In3CuAu4 intermetallic (P4/mmm) was studied in ML-r2SCAN meta-GGA, where its 550 nm reflectance equals 81.6 %.
the magnesium germanide Mg3Ge2 (R-3c) was studied in ML-r2SCAN meta-GGA, where its 550 nm reflectance equals 55.7 %.
Within ML-r²SCAN+rVV10, Mg3PaInSbSe5 (P2/m) is found to have a 550 nm reflectance of 30.1 %.
TiRh2 intermetallic (C2/m) was studied in ML-r2SCAN meta-GGA, where its 550 nm reflectance equals 61.4 %.
Within ML-r2SCAN meta-GGA, the lanthanum gold antimonide La2AuSb3 (Pmm2) is found to have a 550 nm reflectance of 47.2 %.
Within ML-r2SCAN meta-GGA, HfZr4Si4N10 (Imma) is found to have a 550 nm reflectance of 23.7 %.
Within ML-r2SCAN meta-GGA, Sr2La2Sn3GePd3Pt4 (P-4m2) is found to have a 550 nm reflectance of 45.3 %.
Within ML-r2SCAN meta-GGA, Ca6Ni5Ga intermetallic (Cmmm) is found to have a 550 nm reflectance of 52.3 %.
Within ML-r²SCAN+rVV10, nickel diselenide (NiSe2) (P63mc) is found to have a 550 nm reflectance of 57.9 %.
Within ML-r2SCAN meta-GGA, Ti16Zn6Cd2Ga3Pd5 (P-6m2) is found to have a 550 nm reflectance of 53.3 %.
Within ML-r2SCAN meta-GGA, Ti3PSb2 (P63/mmc) is found to have a 550 nm reflectance of 47.8 %.
Within ML-r2SCAN meta-GGA, In8Pd2Li intermetallic (C2/m) is found to have a 550 nm reflectance of 77.2 %.
ZrVSi2Ir2Pd2 (Fm-3m) was studied in ML-r2SCAN meta-GGA, where its 550 nm reflectance equals 47.9 %.
Within ML-r2SCAN meta-GGA, GaGePd3Pt2 (P6mm) is found to have a 550 nm reflectance of 58.3 %.
Mg2Ta3Co intermetallic (P4/mnc) was studied in ML-r2SCAN meta-GGA, where its 550 nm reflectance equals 57.5 %.
Within ML-r²SCAN+rVV10, In5Sb3 (I4/mcm) is found to have a 550 nm reflectance of 76.7 %.
Ca3Al3CrRh intermetallic (P3) was studied in ML-r2SCAN meta-GGA, where its 550 nm reflectance equals 54.0 %.
Within ML-r2SCAN meta-GGA, TiZn2Ca intermetallic (Cmcm) is found to have a 550 nm reflectance of 53.0 %.
BiY5Te4 (Immm) was studied in ML-r²SCAN+rVV10, where its 550 nm reflectance equals 19.6 %.
Within ML-r2SCAN meta-GGA, OBGa2 (Cmcm) is found to have a 550 nm reflectance of 48.8 %.
Sc6Fe5B50Os4 (P63/mcm) was studied in ML-r2SCAN meta-GGA, where its 550 nm reflectance equals 45.7 %.
Within ML-r2SCAN meta-GGA, Sc9Nb3In4N2 (C2/m) is found to have a 550 nm reflectance of 50.6 %.
Within ML-r2SCAN meta-GGA, Y2Au4GaCo3 intermetallic (P-4m2) is found to have a 550 nm reflectance of 56.2 %.
the barium strontium aluminum germanide Ba2Sr5Al3Ge7 (Im-3m) was studied in ML-r2SCAN meta-GGA, where its 550 nm reflectance equals 44.2 %.
Sr4CrSb3O12 (Im-3m) was studied in ML-r²SCAN+U, where its 550 nm reflectance equals 7.5 %.
Ca2LaCr2 intermetallic (Immm) was studied in ML-r2SCAN meta-GGA, where its 550 nm reflectance equals 54.3 %.
the magnesium nickel ruthenium carbide MgNi3Ru16C8 (Cmcm) was studied in ML-r2SCAN meta-GGA, where its 550 nm reflectance equals 59.2 %.
Sr2Ca6InHg3Pd9 (P-4m2) was studied in ML-r2SCAN meta-GGA, where its 550 nm reflectance equals 57.3 %.
SnGe3Mo12C6Br2 (Cmce) was studied in ML-r2SCAN meta-GGA, where its 550 nm reflectance equals 48.3 %.
Within ML-r2SCAN meta-GGA, Ti3Zn4Ga4 (Immm) is found to have a 550 nm reflectance of 47.9 %.
In2GaNi (P4/mmm) was studied in ML-r2SCAN meta-GGA, where its 550 nm reflectance equals 70.2 %.
Within ML-r2SCAN meta-GGA, ThCo2HBr2 (R3m) is found to have a 550 nm reflectance of 35.1 %.